Estimates, from a fitted model

For each compound: ML-estimated shear modulus G [GPa]; ML-estimated highest phonon frequency [cm⁻¹]
K10SrHg14, 5.3 146
Cs2TeO3, 9.3 702
NiBIr, 96 651
Ti0.2Nb1.8C0.92, 110 656
CeNi4Zn (F-43m), 55 305
Mg2.94Zn0.06Sb2, 15.5 252
PtF2, 24.1 466
Al7B3, 56 651
La2Te4MoO14, 27.9 889
Cs3Mn2Al7O14, 35.7 935
Nb2AsB0.19C0.81, 117 673
Sr5SnGe8Ni9, 36.2 250
CdV2P6O21, 31.7 1317
hexagonal ZrAlMo2Ru2 (P6_3/mmc), 83 352
Tl2Te0.6Se0.4Cl6, 8.6 320
Cs2V4Cu4O15, 24.2 956
H5PbSeClO5, 11.4 2568
Mn5Si0.75P0.25Al2, 82 439
Zr3P2, 70 377
Mo4Y2Os3C3, 96 658
Dy2CaAl2O7, 111 757
Hf3Al1.1Si1.26C0.54, 98 566
cubic V2Al19.19Sn1.01 (Fd-3m), 47.5 396
Zr0.95Hf0.05C0.98, 168 523